In0.75Al0.25As/In0.25Ga0.75Sb on In0.625Ga0.375As0.5625Sb0.4375(001) by ML-HSE06+SOC (remark: this method failed a lab check) → Ev(first layer) - Ev(second layer) -0.71 eV
InAs/Al0.25Ga0.75As on GaAs(001) by ML-HSE06+SOC (remark: this method failed a lab check) → Ev(first layer) - Ev(second layer) 0.49 eV
In0.4375Ga0.5625P/MgS0.875Te0.125 on Al0.9375Ga0.0625As(110) by ML-HSE06+SOC (remark: this method failed a lab check) → Ev(first layer) - Ev(second layer) 1.15 eV
Si0.71875Ge0.28125/Si0.15625Ge0.84375 on Si0.25Ge0.75(001) by ML-HSE06+SOC (remark: this method failed a lab check) → Ev(first layer) - Ev(second layer) -0.36 eV
interface of Al0.0625Ga0.9375As0.5625Sb0.4375 with In0.75Ga0.25As0.0625P0.9375, (001) orientation, at the in-plane lattice constant of InAs0.4375P0.5625 by ML-HSE06+SOC (remark: this method failed a lab check) → Ev(first layer) - Ev(second layer) 0.60 eV
interface of In0.4375Ga0.5625As0.75P0.25 with InAs, (001) orientation, at the in-plane lattice constant of AlSb by ML-HSE06+SOC (remark: this method failed a lab check) → Ev(first layer) - Ev(second layer) 0.17 eV
Zn0.0625Mg0.9375S/Si0.3125Ge0.6875 on Ge(110) by ML-HSE06+SOC (remark: this method failed a lab check) → Ev(first layer) - Ev(second layer) -2.44 eV
interface of Ga0.6875Al0.3125As with Ga0.875Al0.125As, (001) orientation, at the in-plane lattice constant of Si0.6875Ge0.3125 by ML-HSE06+SOC (remark: this method failed a lab check) → Ev(first layer) - Ev(second layer) -0.10 eV
interface of Ga0.5In0.5P with Ga0.75In0.25P, (110) orientation, at the in-plane lattice constant of GaAs by ML-HSE06+SOC (remark: this method failed a lab check) → Ev(first layer) - Ev(second layer) -0.06 eV
interface of Ga0.125In0.875As with In0.1875Al0.5625Ga0.25As0.4375Sb0.5625, (110) orientation, at the in-plane lattice constant of InAs by ML-HSE06+SOC (remark: this method failed a lab check) → Ev(first layer) - Ev(second layer) -0.19 eV
interface of In0.125Al0.875As0.5P0.5 with InP, (001) orientation, at the in-plane lattice constant of GaAs by ML-HSE06+SOC (remark: this method failed a lab check) → Ev(first layer) - Ev(second layer) -0.35 eV
InP/In0.125Al0.25Ga0.625P on GaP0.375Sb0.625(001) by ML-HSE06+SOC (remark: this method failed a lab check) → Ev(first layer) - Ev(second layer) -0.19 eV